In<sub>0.25</sub>Al<sub>0.25</sub>Ga<sub>0.5</sub>Sb/InAlSb (In fraction 0.25) heterostructure, pseudomorphic on InP(001)
functional: ML-HSE06 + spin-orbit coupling
remark: this method failed a lab check
conduction-band offset (second layer minus the first layer): -0.03 eV

ZnSe/AlAs heterostructure, pseudomorphic on ZnSe(001)
functional: ML-HSE06 + spin-orbit coupling
remark: this method failed a lab check
conduction-band offset (second layer minus the first layer): 0.12 eV

In<sub>0.1875</sub>Ga<sub>0.8125</sub>As<sub>0.3125</sub>Sb<sub>0.6875</sub>/GaSb heterostructure, pseudomorphic on InAs(110)
functional: ML-HSE06 + spin-orbit coupling
remark: this method failed a lab check
conduction-band offset (second layer minus the first layer): 0.47 eV

ZnS0.625Te0.375/Al0.4375Ga0.5625As on Ge(001)
functional: ML-HSE06 + spin-orbit coupling
remark: this method failed a lab check
conduction-band offset (second layer minus the first layer): 0.21 eV

InAlAs (In fraction 0.25)/AlGaAs (Al fraction 0.1875) heterostructure, pseudomorphic on GaAs(001)
functional: ML-HSE06 + spin-orbit coupling
remark: this method failed a lab check
conduction-band offset (second layer minus the first layer): -0.04 eV

GaAs/InGaAs (In fraction 0.4375) heterostructure, pseudomorphic on In<sub>0.5625</sub>Al<sub>0.4375</sub>As(001)
functional: ML-HSE06 + spin-orbit coupling
remark: this method failed a lab check
conduction-band offset (second layer minus the first layer): -0.20 eV

ZnCdTe (Zn fraction 0.1875)/CdMgTe (Cd fraction 0.9375) heterostructure, pseudomorphic on CdTe(001)
functional: ML-HSE06 + spin-orbit coupling
remark: this method failed a lab check
conduction-band offset (second layer minus the first layer): 0.00 eV

SiGe (Ge fraction 0.65625)/SiSn (Sn fraction 0.03125) heterostructure, pseudomorphic on Si<sub>0.59375</sub>Ge<sub>0.40625</sub>(001)
functional: ML-HSE06 + spin-orbit coupling
remark: this method failed a lab check
conduction-band offset (second layer minus the first layer): -0.43 eV

GaAs/ZnSTe (Te fraction 0.5625) heterostructure, pseudomorphic on GaAs<sub>0.3125</sub>P<sub>0.6875</sub>(001)
functional: ML-HSE06 + spin-orbit coupling
remark: this method failed a lab check
conduction-band offset (second layer minus the first layer): 0.21 eV

InGaAs (In fraction 0.125)/AlAsSb (Sb fraction 0.75) heterostructure, pseudomorphic on GaP(001)
functional: ML-HSE06 + spin-orbit coupling
remark: this method failed a lab check
conduction-band offset (second layer minus the first layer): -0.36 eV

Al<sub>0.125</sub>Ga<sub>0.875</sub>As<sub>0.5625</sub>Sb<sub>0.4375</sub>/ZnCdS (Zn fraction 0.3125) heterostructure, pseudomorphic on In<sub>0.375</sub>Al<sub>0.625</sub>As(001)
functional: ML-HSE06 + spin-orbit coupling
remark: this method failed a lab check
conduction-band offset (second layer minus the first layer): -0.43 eV

ZnCdSe (Zn fraction 0.875)/Al<sub>0.1875</sub>Ga<sub>0.8125</sub>As<sub>0.6875</sub>P<sub>0.3125</sub> heterostructure, pseudomorphic on GaAs(001)
functional: ML-HSE06 + spin-orbit coupling
remark: this method failed a lab check
conduction-band offset (second layer minus the first layer): 0.32 eV